Machine-learning estimates for real and hypothetical materials

When ThAg₂F₆ [No. 189] is calculated with ML-HSE06, the predicted bandgap energy is 4.44 eV.

When HfTi₃Te₁₆Pt₄ [No. 10] is calculated with ML-HSE06, the predicted bandgap energy is 0.00 eV.

When Ga₇Zn₃Si₃N₁₃ [No. 173] is calculated with ML-DD-RSH-CAM with spin-orbit coupling, the predicted bandgap energy is 4.26 eV.

When Ga₄ZnPN₃O [No. 36] is calculated with ML-HSE06, the predicted bandgap energy is 2.33 eV.

We ran ML-HSE06 on SnDy₂Se [No. 141] (remark: 4f levels left out) and found that its predicted bandgap energy is 0.00 eV.

When ZnMg₃SrTe₅ [No. 198] is calculated with ML-G0W0 with spin-orbit coupling, the predicted bandgap energy is 3.27 eV.

We ran ML-HSEsol on Be₁₆Cd₇Sb₂Te₂₃ [No. 1] and found that its predicted bandgap energy is 1.23 eV.

When VBaO₃F [No. 62] is calculated with ML-HSE06, the predicted bandgap energy is 4.06 eV.

When PdZn₂O₅ [No. 71] is calculated with ML-HSE06, the predicted bandgap energy is 0.00 eV.

When bismuth tungsten oxide [No. 60] is calculated with ML-HSE06, the predicted bandgap energy is 3.38 eV.

When CoVTl₂F₁₂ [No. 15] is calculated with ML-HSE06, the predicted bandgap energy is 2.20 eV.

We ran ML-GW (G0W0 from r2SCAN) on Sr₂BaSb₂ [No. 164] and found that its predicted bandgap energy is 2.20 eV.

We ran ML-HSE06+D3 on SnCl₂F₁₂ [No. 227] and found that its predicted bandgap energy is 5.04 eV.

When BiGaAlSbO₆ [No. 5] is calculated with ML-HSE06, the predicted bandgap energy is 3.59 eV.

We ran ML-HSE06 on TeS₇Cl₂ [No. 62] and found that its predicted bandgap energy is 3.02 eV.

We ran ML-HSE06 on AuPd₆Ga₆In₁₀ [No. 71] and found that its predicted bandgap energy is 0.00 eV.

When V₂Li₅N₅ [No. 12] is calculated with ML-G0W0 with spin-orbit coupling, the predicted bandgap energy is 2.54 eV.

We ran ML-HSE06 on K₈HI₂Br₃Cl₂ [No. 35] and found that its predicted bandgap energy is 4.59 eV.

We ran ML-HSE06 on AcCoN3 [C2/m] and found that its predicted bandgap energy is 1.56 eV.

We ran ML-HSE06 on Na₅Ge₂O₅ [No. 2] and found that its predicted bandgap energy is 3.31 eV.

We ran ML-DD-r2SCANH on V₇BiSr₈K₈O₃₂ [No. 1] and found that its predicted bandgap energy is 5.56 eV.

We ran ML-HSE06 on Ga₃InCu₂Ge₄ [No. 115] and found that its predicted bandgap energy is 0.00 eV.

We ran ML-HSE06 on Zn₅NiHf [No. 88] and found that its predicted bandgap energy is 0.00 eV.

When LaSr₃As₃ [No. 198] is calculated with ML-HSE06, the predicted bandgap energy is 1.66 eV.